Rough figures, taken from calculations and perturbed at random

Compound & Space group & System & Method & Remark & Result \\
\hline
zinc-blende InP & - & P_In-V_In pair & approximate HSE06 & P_In–v_In can rearrange into a lower defect & charge transition level (0/-1) below the conduction band minimum 1.01 eV \\
alpha-Al2O3 & - & interstitial Cu atom adjacent to N on the O sublattice & approximate HSE06 & the host may rearrange around N_O–Cu_i(-2) & 0/-2 transition level relative to the CBM (downward) 0.61 eV \\
h-BN & P63/mmc & B on N's site next to N on B's site & approximate HSE06 & - & +1/0 level below the conduction band minimum 4.66 eV \\